Within ML-DFT (r2SCAN), Sn–Ge–Te glass (19 at.% Sn, 5 at.% Ge and 76 at.% Te) (remark: a learned potential made the glass) is found to have an ε(0) of 41.0.
Within ML-DFT (r2SCAN), hafnium tin oxide glass (Sn/(Hf+Sn) = 0.46) (remark: a learned potential made the glass) is found to have an ε(0) of 16.7.
ZnGaSnOx glass (Zn:Ga:Sn = 65:29:6) was studied in ML-DFT (r2SCAN) (remark: a learned potential made the glass), where its ε(0) equals 12.5.
Si-Al-O-N glass (cation ratio Si:Al = 94:6, N/(N+O) = 0.34) was studied in ML-DFT (r2SCAN) (remark: a learned potential made the glass), where its ε(0) equals 5.53.
Within ML-DFT (r2SCAN), Hf-Al-O-N glass (cation ratio Hf:Al = 59:41, N/(N+O) = 0.22) (remark: a learned potential made the glass) is found to have an ε(0) of 16.8.
Ge–Si–Te glass (57 at.% Ge, 10 at.% Si and 33 at.% Te) was studied in ML-DFT (r2SCAN) (remark: a learned potential made the glass), where its ε(0) equals 22.9.
Within ML-DFT (r2SCAN), amorphous Ta72Co28 oxide (remark: a learned potential made the glass) is found to have an ε(0) of 17.8.
Within ML-DFT (r2SCAN), AlHfTiOx glass (Al:Hf:Ti = 72:17:11) (remark: a learned potential made the glass) is found to have an ε(0) of 12.0.